Surrogate-model predictions for real and hypothetical materials.

Q: What does ML-DFT-r2SCAN give for a neutral C vacancy in C2NbN in Fm-3m (C-rich)?
A: The unrelaxed defect formation energy is 0.61 eV.

Task: estimate the ML-DFT-r2SCAN result for a neutral As vacancy in Ag3AsSe4 in I-42m (As-rich).
Answer: unrelaxed defect formation energy 3.50 eV

Q: What does ML-DFT-r2SCAN give for a neutral Pd vacancy in PdIr3 in Pm-3m (Pd-rich)?
A: The unrelaxed defect formation energy is 1.63 eV.

Q: What does ML-DFT-r2SCAN give for a neutral Mg vacancy in La3MgNb4S2O7 in P4/mmm (Mg-rich)?
A: The unrelaxed defect formation energy is 2.87 eV.

Q: What does ML-r2SCAN+rVV10 give for a neutral Y monovacancy (VY) in SrY2O4 in C2/m (at the Y-rich extreme)?
A: The unrelaxed defect formation energy is 15.0 eV.

Q: What does ML-DFT-r2SCAN give for a neutral Mo monovacancy (v(Mo)) in Mo2V3Si in P63/mmc (at the Mo-rich extreme)?
A: The unrelaxed defect formation energy is 3.52 eV.

Q: What does ML-DFT-r2SCAN give for a neutral B vacancy in Pt3B in Pnma (B-rich)?
A: The unrelaxed defect formation energy is 1.10 eV.

Q: What does ML-r2SCAN+rVV10 give for a neutral Te monovacancy (VTe) in Ge4Te3O in P-1 (at the Te-rich extreme)?
A: The unrelaxed defect formation energy is 2.51 eV.

Q: What does ML-DFT-r2SCAN give for a neutral Na vacancy in RbNaCoMnSe3 in P-1 (Na-rich)?
A: The unrelaxed defect formation energy is 2.46 eV.

Task: estimate the ML-r2SCAN+rVV10 result for a neutral S monovacancy (VS) in KSbS3 in P21 (at the S-rich extreme).
Answer: unrelaxed defect formation energy 1.35 eV

Q: What does ML-DFT-r2SCAN give for a neutral Ag vacancy in Ag3PS4 in Pmn21 (Ag-rich)?
A: The unrelaxed defect formation energy is 0.91 eV.

Task: estimate the ML-DFT-r2SCAN result for a neutral Ti vacancy in Ti4GeSi3 in P21/m (Ti-rich).
Answer: unrelaxed defect formation energy 3.27 eV

Task: estimate the ML-r2SCAN+rVV10 result for a neutral S vacancy in HfCuS3 in Pnma (S-rich).
Answer: unrelaxed defect formation energy 2.25 eV

Task: estimate the ML-DFT-r2SCAN result for a neutral S monovacancy (v(S)) in PdCo4VS8 in R3m (at the S-rich extreme).
Answer: unrelaxed defect formation energy 2.99 eV

Q: What does ML-DFT-r2SCAN give for a neutral Hf monovacancy (VHf) in Hf3Ge2 in P4/mbm (at the Hf-rich extreme)?
A: The unrelaxed defect formation energy is 3.32 eV.

Task: estimate the ML-DFT-r2SCAN result for a neutral N monovacancy (VN) in Zr2N in P42/mnm (at the N-rich extreme).
Answer: unrelaxed defect formation energy 4.51 eV

Q: What does ML-DFT-r2SCAN give for a neutral Ge vacancy in Rh3Ge in Pnma (Ge-rich)?
A: The unrelaxed defect formation energy is 3.26 eV.

Q: What does ML-DFT-r2SCAN give for a neutral W vacancy in Nb3VW4C6 in Pmc21 (W-rich)?
A: The unrelaxed defect formation energy is 3.16 eV.

Task: estimate the ML-DFT-r2SCAN result for a neutral Co monovacancy (VCo) in SrCoGe2 in Cmcm (at the Co-rich extreme).
Answer: unrelaxed defect formation energy 0.69 eV

Q: What does ML-DFT-r2SCAN give for a neutral Rh vacancy in MgRh5As in P4/mmm (Rh-rich)?
A: The unrelaxed defect formation energy is 1.03 eV.

Task: estimate the ML-DFT-r2SCAN result for a neutral Se monovacancy (VSe) in RuP3Se9 in P-1 (at the Se-rich extreme).
Answer: unrelaxed defect formation energy 1.38 eV

Q: What does ML-DFT-r2SCAN give for a neutral K monovacancy (VK) in K3Ga(PO4)2 in P-3 (at the K-rich extreme)?
A: The unrelaxed defect formation energy is 5.5 eV.

Task: estimate the ML-DFT-r2SCAN result for a neutral Sn monovacancy (VSn) in Sn5As6 in R-3m (at the Sn-rich extreme).
Answer: unrelaxed defect formation energy 1.25 eV

Task: estimate the ML-DFT-r2SCAN result for a neutral Ba vacancy in BaCeO3 in P21/c (Ba-rich).
Answer: unrelaxed defect formation energy 10.3 eV